Predictions of a model fitted to DFT for possibly hypothetical materials (not simulated directly)

Calculations on Be$_{3}$Al$_{7}$Bi$_{7}$N$_{16}$ (space group Pm, monoclinic) with ML-r²SCAN yield a largest longitudinal g of 60 mV m/N. With ML-r²SCAN, we obtain for Ca$_{3}$La$_{2}$NdGa$_{9}$S$_{18}$O$_{3}$ (space group I222, orthorhombic) an elastic constant (C66) of 30.6 GPa. Calculations on CdH$_{6}$N$_{4}$O$_{6}$ (space group C2/m, monoclinic) with ML-r2SCAN+rVV10 shifted to the HSE06 gap yield an efficiency of an ideal solar cell 0.5 μm thick by direct absorption of 0.0 %. Calculations on Ca$_{6}$Ge$_{6}$IrPd$_{3}$Rh$_{2}$ (space group Cmmm, orthorhombic) with ML-r²SCAN yield a resistivity times mean free path of 24.8 ×10⁻¹⁶ Ω m². With ML-HSE06, we obtain for K$_{4}$SrSnWO$_{8}$ (space group I4/m, tetragonal) an estimated least direct gap of 4.70 eV. With ML-r²SCAN, we obtain for Hf3Ta2Ga3Ag (space group P-6m2) an elastic constant (C11) of 259 GPa. With ML-HSE06, we obtain for Sr vacancy in Sr3SnSeS3 (space group R3m) (remark: further charges may be stable) a transition level below conduction band (0/-1) of 1.54 eV. With ML-r2SCAN shifted to the HSE06 gap, we obtain for K(O$_{2}$)F (space group Cm, monoclinic) a refractive index at 589 nm of 1.57.